Estimates, from a fitted model

# ML-estimated formation enthalpy [eV/at.]; ML-estimated thermal conductivity [W/mK]; ML-estimated elastic modulus E [gigapascals]; ML-estimated highest phonon frequency [cm⁻¹]
KSe₂ [Pnnm, orthorhombic]: -0.73 0.86 21 261
P₂S₃ (diphosphorus trisulfide): -0.25 2.91 27 557
SnCa₂N₂: -0.85 3.98 110 660
Os₂N: 0.20 38.9 370 537
K4Ta6Y2FeO21: -3.00 1.64 160 878
Ge₄Au₁₅: 0.03 25.9 59 166
HoPt [Pm-3m]: -1.17 35.4 110 132
NI₂: 0.47 1.65 17 874